<!-- Ag3TaO8 ML-estimated highest optical phonon frequency: 806 cm⁻¹ -->